| Formula | Space group | Case | Functional | Defect formation energy [eV] |
|---|---|---|---|---|
| orthorhombic LaTiS₃ | Pnma | neutral La vacancy, La-rich | ML-r2SCAN+U | 5.78 |
| monoclinic Zn₂TiWO₆ | P2₁/c | neutral O vacancy, O-rich | ML-r²SCAN | 5.02 |